Formula  Space group  System  Theory  Surface energy [J/m²]
MgAlO(BO₃)  #12  (2 0 1) face  ML-r2SCAN  0.99